Machine-learning estimates, not calculations

When the F_i-N_i complex in 4H-SiC is calculated with estimated HSE06 (remark: shallow levels aren't counted), the -1/-2 ionization level above the VBM is 2.37 eV. When N substituting for O next to a Li_i interstitial in o-HfO2 (Pca21) is calculated with ML-HSE06 (remark: shallow levels aren't counted), the ε(0/-2) measured down from the conduction band edge is 0.39 eV.